Machine-learning estimates, not calculations

ML-estimated r²SCAN+rVV10 run on Lu(0001) [P6₃/mmc] on a Ba₂SnO₄(001) [I4/mmm] substrate (remark: this method failed a lab check: work of separation) finished: separation work = 1.5 J m-2
ML-estimated r²SCAN+rVV10 run on WP₂(021) [Cmc2₁] on a TiN(100) [Fm3̄m] substrate finished: separation work = 1.68 J m-2
ML-estimated r²SCAN+rVV10 run on P63/mmc Zr3Al3C5(0001) on I4/m Ti5Se4(110) finished: separation work = 1.19 J m-2
ML-estimated r²SCAN+rVV10 run on HfGe₂(001) [Cmcm] on a Ni₂In₃(0001) [P3̄m1] substrate finished: separation work = 1.67 J m-2